Surrogate-model predictions

Interstitial P in charge state 0 in zinc-blende GaAs was studied in ML-r2SCAN, where its migration barrier equals 0.7 eV. Silicon migration by the interstitial mechanism in ZnTe in F-43m (zinc-blende, charge 0) was studied in ML-estimated r2SCAN, where its kinetic barrier to long-range diffusion equals 0.55 eV. Fluorine migration by the vacancy mechanism in TiO2 in P42/mnm (rutile, on O's site, paired with a vacancy of O, charge +1) was studied in ML-r2SCAN, where its activation energy for migration equals 1.71 eV. Within ML-HSE06, Zn_int carrying total charge 0 in β-Si3N4 is found to have a kinetic barrier to long-range diffusion of 0.16 eV. Within surrogate r2SCAN, F in interstitial configuration in the +1 charge state in Al2O3 (θ-phase) is found to have an activation energy for migration of 1.31 eV. Interstitially diffusing Mn carrying total charge +2 in rhombohedral LiTaO3 was studied in ML-predicted HSE06, where its migration enthalpy equals 1.41 eV.